- Lu2SiO3(CN2) [P-6m2], (10-10) slab: ML-r²SCAN+rVV10 specific surface energy 1.33 J/m2
- MgMnBi2 [P4/mmm], (111) slab: ML-DFT (r2SCAN) specific surface energy 0.33 J/m2
- Hg7In32TcN24 [P1], (101) surface: ML-r²SCAN+rVV10 specific surface energy 0.84 J/m2
- RbSe [C2/m], (001) slab: ML-r²SCAN+rVV10 specific surface energy 0.25 J/m2
- Mg5PtAu2 [Pbam], (041) slab: ML-DFT (r2SCAN) specific surface energy 0.94 J/m2
- Zn2CdTe3 [Imm2], (010) surface: ML-DFT (r2SCAN) specific surface energy 0.28 J/m2
- yttrium niobate (YNbO4) [I41/amd], (101) slab: ML-r²SCAN+rVV10 specific surface energy 1.13 J/m2
- LiBaAlSb2 [P2/m], (21-1) slab: ML-DFT (r2SCAN) specific surface energy 0.44 J/m2
- Ti4VAu3 [Ama2], (311) slab: ML-DFT (r2SCAN) specific surface energy 1.84 J/m2
- Sr12CrNi9H38 [Im-3m], (321) slab: ML-DFT (r2SCAN) specific surface energy 0.81 J/m2
- Sc5HfN4 [C2/m], (131) slab: ML-DFT (r2SCAN) specific surface energy 1.37 J/m2
- Sc4Pd3Al16 [P4/mmm], (113) slab: ML-DFT (r2SCAN) specific surface energy 1.35 J/m2